NiCoBaF6 in P42nm by ML-r2SCAN+U and HSE06 → static permittivity 8
Ga<sub>3</sub>Zn<sub>9</sub>Cr<sub>2</sub> in P-3m1, #164 by ML-r2SCAN meta-GGA → bulk modulus 85 GPa
melt-quenched amorphous Ga<sub>32.8</sub>Sc<sub>4.1</sub>Y<sub>4.1</sub>O<sub>53.6</sub>N<sub>5.3</sub> by ML-r2SCAN meta-GGA (remark: a learned potential made the glass) → formation energy -2.4 eV/atom
CuPSe in Pbcn, (100) surface by ML-r2SCAN meta-GGA → ionization energy 4.5 eV